Estimates, from a fitted model

For each compound: ML-estimated Poisson ratio; ML-estimated melting point [kelvin]; ML-estimated formation enthalpy [eV/atom]
SrCo1.86Ni0.14As2 [I4/mmm, tetragonal] is 0.28 1370 -0.62
SrH6C6Sb3.6Ag0.4 is 0.29 692 0.10
Ag2S0.93Se0.07 is 0.42 1036 -0.12
F2LiSY is 0.26 1503 -3.27
Al6 Sb1 is 0.30 863 0.00
Al0.8Co6.12Pd0.2W0.88 [Pm-3m, cubic] is 0.28 1560 -0.11
C1 Ge1 Re2 is 0.32 2020 -0.01
Ba3Ni(CN)3 is 0.33 1283 -0.62
Ba0.42Ni4Sb2.5Sn9.5 is 0.29 984 -0.26
Nb4HCN4 is 0.25 2438 -1.02
Mg3Y2Si3O12 is 0.27 1965 -3.44
Cs1 Ge8 is 0.25 844 -0.07
B4 La3 is 0.23 1793 -0.47
Cl13 Cs1 Fe3 K3 is 0.29 661 -1.57
Cd1.3Hg0.7PbO4 is 0.37 1214 -1.03
CuAlGeHg4 is 0.37 566 -0.02
Cs2 F5 Fe1 is 0.29 934 -2.85
Cu4 N6 O19 [P3, trigonal] is 0.27 508 -0.38
Al1 Mn2 O2 is 0.29 1727 -2.08
Ce1 Ga1 S4 is 0.29 1381 -1.46